Formula	Symmetry	Functional	Surface energy [J/m2]
(102) tetragonal FeAs2Hf surface	I-42d, tetragonal	ML-r2SCAN+rVV10	1.06
(211) cubic Hf3AlO surface	Pm-3m, cubic	ML-r2SCAN+rVV10	1.71
(11-1) monoclinic C16H13ClO2 surface	P21, monoclinic	ML-DFT (r2SCAN)	0.05
(0001) trigonal Hf3TaSc2N2 surface	P3m1, trigonal	ML-DFT (r2SCAN)	1.95